Task: estimate the ML-r2SCAN result for K$_6$Si$_2$O$_7$ (P2$_1$/c, #14).
Answer: average electron effective mass 0.5 mₑ

Q: What does ML-r2SCAN give for strontium hexafluorotitanate (P4$_2$/mcm, #132)?
A: The average electron effective mass is 17 mₑ.

Q: What does ML-r2SCAN+rVV10 give for rubidium silver oxide (Rb$_3$AgO$_2$) (Pnnm, #58)?
A: The average electron effective mass is 0.8 mₑ.

Task: estimate the ML-r2SCAN+rVV10 result for iron titanium chloride (FeTi$_6$Cl$_{14}$) (Cmce, #64).
Answer: average electron effective mass 27 mₑ

Q: What does ML-r2SCAN+rVV10 give for barium beryllium zinc chloride (Ba$_4$BeZn$_3$Cl$_{16}$) (I4$_1$/acd, #142)?
A: The average electron effective mass is 0.5 mₑ.

Q: What does ML-r2SCAN give for SSbInO$_5$ (C2/c, #15)?
A: The average electron effective mass is 1.0 mₑ.

Task: estimate the ML-r2SCAN result for cesium calcium fluoride (Cs$_6$CaF$_8$) (R$\bar{3}$, #148).
Answer: average electron effective mass 0.5 mₑ

Task: estimate the ML-r2SCAN+rVV10 result for C8H2O3Br2 (I4/mmm).
Answer: average electron effective mass 4 mₑ

Task: estimate the ML-r2SCAN+rVV10 result for strontium hexafluoroarsenate (P1, #1).
Answer: average electron effective mass 0.9 mₑ

Q: What does ML-r2SCAN give for calcium metaplumbate (I4/mcm, #140)?
A: The average electron effective mass is 0.3 mₑ.

Q: What does ML-r2SCAN+rVV10, without spin-orbit coupling give for ZnPtTe$_2$Cl$_2$ (P$\bar{3}$m1, #164)?
A: The average electron effective mass is 0.5 mₑ.

Task: estimate the ML-r2SCAN result for Sr$_3$Mg$_5$Si$_8$O$_{24}$ (P1, #1).
Answer: average electron effective mass 0.5 mₑ

Q: What does ML-r2SCAN+rVV10 give for AlAuCSe$_6$S$_2$Cl$_8$ (P2$_1$/m, #11)?
A: The average electron effective mass is 4 mₑ.

Q: What does ML-r2SCAN+rVV10 give for Au$_{10}$H$_8$Br$_2$PdN$_2$ (C2/c, #15)?
A: The average electron effective mass is 0.5 mₑ.

Task: estimate the ML-r2SCAN+rVV10 result for Rb$_2$KBP$_2$ (C2/m, #12).
Answer: average electron effective mass 0.8 mₑ

Task: estimate the ML-r2SCAN+rVV10 result for potassium sodium manganese bromide (KNa$_2$Mn$_3$Br$_9$) (Cmcm, #63).
Answer: average electron effective mass 3 mₑ

Q: What does ML-r2SCAN give for CsAlSiO4 (I4122)?
A: The average electron effective mass is 0.4 mₑ.

Task: estimate the ML-r2SCAN+rVV10 result for RbHCl$_2$ (I4/mcm, #140).
Answer: average electron effective mass 0.4 mₑ

Q: What does ML-r2SCAN give for F6 Na1 Tc1 Tl1 (P-31c, no. 163)?
A: The average electron effective mass is 35 mₑ.

Q: What does ML-r2SCAN+rVV10 give for Zn3Sb2As4 (C2/c)?
A: The average electron effective mass is 0.25 mₑ.

Q: What does ML-r2SCAN+U+rVV10 give for C$_{10}$H$_{20}$CdO$_{12}$ (P$\bar{1}$, #2)?
A: The average electron effective mass is 6 mₑ.

Task: estimate the ML-r2SCAN result for Ac$_3$S$_4$At (P$\bar{1}$, #2).
Answer: average electron effective mass 0.8 mₑ

Q: What does ML-r2SCAN+U give for Mn2Nb2O7 (C2/m)?
A: The average electron effective mass is 2.6 mₑ.

Q: What does ML-r2SCAN+rVV10 give for Ce$_3$Zn$_2$Ag$_6$HgSe$_{12}$ (P2$_1$3, #198)?
A: The average electron effective mass is 33 mₑ.